Estimates for ideal, clean interfaces

ML-r2SCAN+rVV10 predicts that fcc Au(110) on top of orthorhombic Cr3C2(101) has an ideal work of separation of 3.04 J m⁻².
ML-r2SCAN+rVV10 gives cubic CdS(110) on top of tetragonal BaMoO4(001) an ideal work of separation of 0.55 J m⁻².
ML-r2SCAN+rVV10 gives cubic MgPd(110) on top of C49 ZrSi2(010) an ideal work of separation of 2.69 J m⁻².
ML-r2SCAN+rVV10 gives orthorhombic ScSi(010) on top of tetragonal CuAu(110) an ideal work of separation of 2.49 J m⁻².